Machine-learning estimates, not calculations

{"compound": "Hf0.5Zr0.5O2 in hafnia's polar orthorhombic form, with Hf and Zr in alternate (001) planes", "system": "Ca_Zr-Re_Hf complex", "method": "estimated HSE06", "binding energy of the complex formed via Ca_Zr(-2) + Re_Hf(-1) → Ca_Zr–Re_Hf(-3) [eV]": -0.12}